Formula, Space group, Functional, Lowest plasmon energy ħω_pl [eV]
Rh7PdSn8Zn4, Immm, ML-r2SCAN meta-GGA, 15.1
Ir2Y2As, P4/mbm, ML-r2SCAN meta-GGA, 14.5
IrRh6Ti, Fm-3m, ML-r2SCAN meta-GGA, 9.2
Mn2AgS4, P2/m, ML-r²SCAN+rVV10, 12.4
GaMg5La4Si5, Pccm, ML-r2SCAN meta-GGA, 13.2
TiCo2Ag3, Pmmm, ML-r2SCAN meta-GGA, 10.2
Fe5Ru2Ba2, P4/mmm, ML-r2SCAN meta-GGA, 9.5
RhAg7Co7ZnAl17, R3m, ML-r2SCAN meta-GGA, 16.1